| compound | functional | remark | predicted optical band gap Eg from the Tauc plot [eV] |
|---|---|---|---|
| non-crystalline 52.2GeO₂–36.7SnO₂–11.1In₂O₃ (mol%) | ML-r²SCAN with HSE06's shift | a learned potential made the glass; this method failed a lab check | 2.83 |
| non-crystalline As₅₂Sb₉Se₃₉ | ML-r²SCAN with HSE06's shift | a learned potential made the glass; this method failed a lab check | 1.16 |
| non-crystalline 46Al₂O₃–32.1ZrO₂–21.9SiO₂ (mol%) | ML-r²SCAN with HSE06's shift | a learned potential made the glass; this method failed a lab check | 5.62 |
| non-crystalline 59La₂O₃–41Ga₂O₃ (mol%) | ML-r²SCAN with HSE06's shift | a learned potential made the glass; this method failed a lab check | 4.77 |
| amorphous Fe42Pb33P25 oxide | ML-r²SCAN with HSE06's shift | a learned potential made the glass; this method failed a lab check | 3.74 |
| non-crystalline Al₀.₈₂Zr₀.₁₈O₁.₀₆N₀.₃₅₃ | ML-r²SCAN with HSE06's shift | a learned potential made the glass; this method failed a lab check | 4.25 |
| amorphous Sn43Zn33In16W8 oxide | ML-r²SCAN with HSE06's shift | a learned potential made the glass; this method failed a lab check | 2.74 |
| non-crystalline 68.1Al₂O₃–8.8La₂O₃–15.9SiO₂–7.1HfO₂ (mol%) | ML-r²SCAN with HSE06's shift | a learned potential made the glass; this method failed a lab check | 6.33 |